Estimates from a network trained on simulations for real and hypothetical materials (not calculations):

ML-r²SCAN+rVV10 predicts that ZnTcO3F3 (space group P2_1, No. 4) (at 300 K) has a median relaxation time τ of the heat carriers of 3.96 ps.
ML-r2SCAN gives Bi2MnHfO6 (space group R3, No. 146) (at 300 K) a median relaxation time τ of the heat carriers of 10.2 ps.
ML-r²SCAN+U gives Mg3Al3GaNiO12 (space group Cmcm, No. 63) (at 300 K) a median relaxation time τ of the heat carriers of 12.3 ps.
ML-r²SCAN+U predicts that BaCu2FeSi2O9 (space group C2, No. 5) (at 300 K) has a median relaxation time τ of the heat carriers of 6.4 ps.